Estimates from a network trained on simulations for known or invented materials (not calculations)

Formula & Symmetry & System & Method & Remark & Result \\
\hline
In0.75Al0.25P/Zn0.5Mg0.5Se0.6875Te0.3125 interface, pseudomorphic on InP(001) & - & - & ML-HSE06 + spin-orbit coupling & this method failed a lab check & conduction band offset of the second layer with respect to the first layer 0.27 eV \\
Y4Te3O3 & R3m & (11-20) surface plane & ML-r2SCAN+rVV10 & - & surface formation energy 0.86 J m⁻² \\
α-Al & - & Se at infinite dilution & ML-r2SCAN & - & E_sol relative to the pure solute element 1.04 eV \\
TaNb2Te5 & Pnma & (112) surface plane & ML-r2SCAN+rVV10 & - & workfunction 4.66 eV \\
Mg2Sc3Al10Au40 & P63/mmc & - & ML-r2SCAN & - & formation energy per atom -0.38 eV atom⁻¹ \\
Y3ScO6 & Cmc21 & V(O) & ML-r2SCAN with HSE06 band edges & further charges may be stable & (0/-1) thermodynamic transition level above the valence band edge 4.95 eV \\
ML BiOBr/Ti2CCl2 interface & - & - & ML-r2SCAN+rVV10 & - & unrelaxed separation energy per unit area 0.23 J m⁻² \\
V3Ir/InGaP2(110) Schottky contact & - & - & ML-r2SCAN with HSE06 band edges & this method failed a lab check & electron Schottky barrier 0.80 eV \\
RbAgB2O4 & P3m1 & - & ML-r2SCAN+rVV10 & - & estimated band gap 2.72 eV \\
Cd2MnSbO6 & C2/m & - & ML-r2SCAN+U & - & hole effective mass mp* 3.8 m0 \\
a-La2O3-Ta2O5-ZrO2 (36.6 mol% Ta2O5 and 21.4 mol% ZrO2, balance La2O3) & - & - & ML-r2SCAN+rVV10 & a learned potential made the glass & per-atom formation energy -3.51 eV atom⁻¹ \\
LaWO4Cl & Pnma & La(O) & ML-DD-RSH-CAM & further charges may be stable & (0/-1) thermodynamic transition level above the valence band edge 4.93 eV \\
Cs2MgS5 & Pbam & - & ML-r2SCAN & - & hole effective mass mp* 2.56 m0 \\
rhombohedral Sr2NI(10-11)/cubic GaAs(100) & - & - & ML-r2SCAN+rVV10 & this method failed a lab check & work of separation per unit area 0.58 J m⁻² \\
CsCl-type YbPd(111)/tetragonal PtS(101) & - & - & ML-r2SCAN+rVV10 & this method failed a lab check & work of separation per unit area 2.51 J m⁻² \\
Mg3TeSe2 & Cc & Br(Te) & ML-DD-RSH-CAM & further charges may be stable & (0/-1) thermodynamic transition level above the valence band edge 3.88 eV \\
Ni2B/CdSe(000-1) Schottky contact & - & - & ML-r2SCAN with HSE06 band edges & this method failed a lab check & electron Schottky barrier 0.15 eV \\
La6MoO12 & R-3 & at 300 K & ML-r2SCAN & - & lattice contribution to thermal conductivity in the isotopically pure limit 2.99 W/mK \\
amorphous Si51Mg28B21 oxynitride with 6% N & - & - & ML-r2SCAN+rVV10 & a learned potential made the glass & per-atom formation energy -2.75 eV atom⁻¹ \\
Hf2Sc16Pd8Rh3Au3 & R-3m & (10-11) surface & ML-r2SCAN & - & surface formation energy 1.50 J m⁻² \\
ordered AlSb0.75As0.25 & P-43m & As–Sb antisite pair, charge: 0 & ML-r2SCAN+rVV10 & - & formation energy of a close antisite pair -0.15 eV \\
PbCdBr4 & I41/a & - & ML-r2SCAN+rVV10 & - & hole effective mass mp* 1.90 m0 \\
amorphous Si44Mg36Y20 oxynitride with 38% N & - & - & ML-HSE06 & a learned potential made the glass & estimated band gap Eg including band-tail states 4.10 eV \\
PtCa & Pm-3m & - & ML-r2SCAN & - & bulk modulus B 85 GPa \\